Rough figures, taken from calculations and perturbed at random

Formula	Space group	Case	Method	Remark	Result
HfO2	Pca21	missing Hf atom	approximate HSE06	the host may rearrange around v_Hf(-1); v_Hf can rearrange into a lower defect	transition level for -1/-2 relative to the VBM 2.15 eV
wurtzite AlN	-	nearest-neighbor pair of a vacancy on the nitrogen site and silicon replacing an aluminum atom	approximate HSE06	-	-1/-3 thermodynamic level (from VBM) 4.62 eV